Estimated by a model fitted to DFT

crystal, space group, system, functional, remark, result
monoclinic HfO2, P21/c, F_i defect adjacent to the N interstitial, surrogate HSE06, shallow levels aren't counted, +3/+2 level below the conduction band minimum 5.31 eV
sinoite (Si2N2O), -, Ca on Si's site next to Sc on Si's site, ML-estimated HSE06, -, binding energy (positive if they attract) (between neutral defects) 1.19 eV